Ag4S5Te (P-1, #2), Tb substituting for Ag | ML-r2SCAN with HSE06 band edges (remark: further charges may be stable; 4f levels left out) | transition level above valence band (+1/0): 0.98 eV
melt-quenched amorphous Ti0.66P0.23Ba0.11O2.01 | ML-r2SCAN+rVV10 (remark: a learned potential made the glass) | formation energy: -3.14 eV/atom
monolayer PdS2 on ZrSiS | ML-r2SCAN+rVV10 | unrelaxed work of separation: 0.29 J/m²
Ni on β-Ga2O3(100) | ML-r2SCAN with HSE06 band edges (remark: this method failed a lab check) | electron barrier: 0.49 eV
LaN2 (C2/c), (10-1) surface | ML-r²SCAN | work function: 2.08 eV
MgCd4Te5 (P3m1) | ML-HSEsol | electronic permittivity: 6.46
BaCaGe2Te3O3 (Pmc2_1) | ML-r²SCAN (remark: without LO-TO splitting) | highest zone-center phonon: 811 cm⁻¹
lanthanum tungsten nitride (C2/c), tungsten-on-nitrogen antisite defect (WN) | ML-r2SCAN with HSE06 band edges (remark: further charges may be stable) | transition level above valence band (0/-1): 2.74 eV
amorphous Zn82In13Sn5 oxide | ML-r2SCAN+rVV10 (remark: a learned potential made the glass) | formation energy: -1.59 eV/atom
ZrPd2Bi (P4/mmm), (105) surface | ML-r²SCAN | work function: 4.19 eV
BaAgSb(0001) [P6_3/mmc]/MgTe2O5(010) [Pbcn] | ML-r2SCAN+rVV10 with HSE06 band edges | valence offset (film less substrate): 2.93 eV
MgS0.375Se0.625/GaAs0.875Sb0.125 on InP(001) | ML-HSE06 + spin-orbit coupling (remark: this method failed a lab check) | hole barrier from the first layer into the second: -2.15 eV
AsTeSe2 (C2/c), selenium interstitial (Se_i) | ML-r2SCAN+rVV10 with HSE06 band edges (remark: further charges may be stable) | transition level above valence band (+1/0): 0.32 eV
Au(111) [Fm-3m]/PbTe(100) [Fm-3m] contact | ML-r2SCAN+rVV10 with HSE06 band edges (remark: this method failed a lab check) | electron barrier: -0.15 eV
PbSe(111) [Fm-3m]/Cu2ZnSnS4(100) [I-4] stack | ML-r2SCAN+rVV10 (remark: this method failed a lab check) | work of separation: 0.38 J/m²
crystalline NbPt gate electrode on amorphous HfO2, interfacial oxygen 2 nm⁻² | ML-r²SCAN (remark: a learned potential made the glass) | unrelaxed work of separation: 3.64 J/m²
K2PbHgF8 (P2/m) | ML-HSE | electronic permittivity: 2.24
SrCaTe2O8 (P2/m) | ML-r²SCAN | formation energy: -1.88 eV per atom
InAsSe4 (P-1) | ML-r2SCAN+rVV10 | hole mass: 1.29 m_e
silicon(IV) selenide (P2_1/c), substitutional phosphorus impurity at the silicon site (PSi) | ML-HSE (remark: further charges may be stable) | transition level above valence band (0/-1): 1.95 eV
Al0.625In0.375As/ZnSe interface, coherently strained to (110)-oriented Ge | ML-HSE06 + spin-orbit coupling (remark: this method failed a lab check) | hole barrier from the first layer into the second: 0.89 eV
melt-quenched amorphous Al0.51Sn0.49O1.75 | ML-r2SCAN with HSE06's shift (remark: a learned potential made the glass; this method failed a lab check) | predicted Tauc gap: 3.15 eV
lithium metatantalate (R3c), neutral tantalum vacancy (VTa), Ta-rich growth conditions | ML-r²SCAN | formation energy: 15.57 eV
Li4Co2GeAsS8 (Pc) | ML-r²SCAN | shear modulus: 20.6 GPa